# Learned estimates of DFT results for possibly hypothetical materials

According to ML-DFT (r2SCAN), O8Te2Zr in C2/m has a bulk modulus of 86 GPa.
At the ML-HSE06+SOC level, an In0.125Al0.3125Ga0.5625As/Si1−xGex (x = 0.34375) heterostructure, coherently strained to (001)-oriented Si (remark: this method failed a lab check) shows an electron barrier from the first layer into the second of -0.24 eV.
At the ML-hybrid DFT (HSE06) level, SSr2Te in P4/mmm shows a predicted band gap of 2.57 eV.
According to ML-RPBE, a (210)-oriented LaSe16Y6Zr2 surface in Fm-3m has an adsorption energy of N by RPBE of 1.01 eV.
According to an ML model of the study of adsorption in HSE06+D4 (starting from r2SCAN's structures), a (10-13)-oriented B6Nb2Ti surface in P6/mmm has an adsorption energy of O by HSE06+D4 of -1.62 eV.
At the ML-r2SCAN+rVV10 level, monolayer HfSe2 on Ru(10-11) shows a unrelaxed work of separation of 1.45 J/m².
At the ML-GW (G0W0 from r2SCAN) level, Ca7Cd2Hg7O16 in Immm shows a predicted band gap of 2.84 eV.
According to ML-DFT (r2SCAN), Hf5TaSc6 in Immm has a formation energy of 0.09 eV per atom.
At the ML-DFT (r2SCAN) level, Y3Ir3Si in Cmcm shows a bulk modulus of 137 GPa.
At the ML-DFT (r2SCAN) level, AsCrMn2N2V3 in C2/m shows a plasma frequency of 2.08 eV.
According to ML-DFT (r2SCAN), the interchange of one Rh atom and one Fe atom in As4CoFeRhSb in Pc (charge: 0) has an energy to exchange two nearby atoms of 0.26 eV.
At the ML-r2SCAN with hybrid band edges level, a-La0.8Hf0.2O1.37N0.15/4H-SiC (remark: a learned potential made the glass; this method failed a lab check) shows an electron barrier of 0.24 eV.
According to ML-RPBE, a (212)-oriented CaGeNSr2 surface in P4/mmm has an adsorption energy of H by RPBE of -0.78 eV.
At the ML-r2SCAN+U level, O7SZn8 in I-42m shows a predicted band gap of 1.26 eV.
At the ML-r2SCAN+rVV10 level, Sb4TeH28C30Se3N2 in P-1 shows an electron effective mass of 2.9 electron masses.
At the ML-r2SCAN with HSE06 band edges level, MgIr2 deposited on 4H-SiC(0001) (remark: this method failed a lab check) shows an electron barrier of 1.36 eV.
At the ML-DFT (r2SCAN) level, NbPtTi4 in P4/mmm shows a shear modulus of 43.2 GPa.
At the ML-r2SCAN+rVV10 with HSE06 band edges level, MoSSe monolayer (S side down) contacted by Pb(100) (remark: this method failed a lab check) shows an electron barrier of 0.27 eV.
At the ML-r2SCAN+rVV10 level, the Ta3N5(110)/Bi(0001) interface (remark: this method failed a lab check) shows a work of separation of 0.49 J/m².
At the ML model of a dielectric-dependent hybrid+SOC level, a LaAlxSc1−xO3 (x = 0.5)/KTaxNb1−xO3 (x = 0.75) heterostructure, coherently strained to (001)-oriented AgNbO3 (remark: this method failed a lab check) shows an electron barrier from the first layer into the second of -3.00 eV.
At the ML-r2SCAN+rVV10 level, the (010) surface of La6Cu2O in P21/c shows a work function of 2.73 eV.
At the ML-DFT (r2SCAN) level, the neutral V_Tc defect in CsMoO7Tc in Pma2 (technetium-rich environment) shows a formation energy of 8.39 eV.
At the ML-r2SCAN+rVV10 level, Fm-3m TiN(100) on R-3m AgScO2(0001) (remark: this method failed a lab check) shows a work of separation of 1.37 J/m².
At the ML-r2SCAN+U level, a (02-21)-oriented Ni2O5Rh2 surface in P-3 shows a surface energy of 1.60 J/m².